formula; symmetry; functional; estimated bandgap [eV]
Ta14Pd5Pt5; C2; ML-HSE06 hybrid DFT; 0.00
OsCl₃Br; #51; ML-HSE06 hybrid DFT; 1.68